Approximate values from a learned model for possibly hypothetical materials (not first-principles results)

formula, space group, functional, second-order elastic constant C44 [GPa]
CrPd6Ni2, No. 12, ML-DFT (r2SCAN), 84.9
FeRuO3, No. 11, ML-DFT (r2SCAN), 59.5
Co3Al4, No. 230, ML-DFT (r2SCAN), 117.3
Mg2TiSn3Te8, No. 123, ML-DFT (r2SCAN), 14.2
Sr2Au4AsSb3, No. 115, ML-DFT (r2SCAN), 14.0
Ba7Ti14MnGa15Cu4, No. 123, ML-DFT (r2SCAN), 34.8
V4GaGeSi2, No. 187, ML-DFT (r2SCAN), 139.7
Zr24CoSi8Rh3, No. 123, ML-DFT (r2SCAN), 62.6
Er3NiAlS7, No. 173, ML-DFT (r2SCAN), 43.7
RaAl2GeBiC2, No. 65, ML-DFT (r2SCAN), 16.5
ReNi4Pt, No. 12, ML-DFT (r2SCAN), 126.1
C18H18Br2N2O2, No. 2, ML-r2SCAN+rVV10, 7.0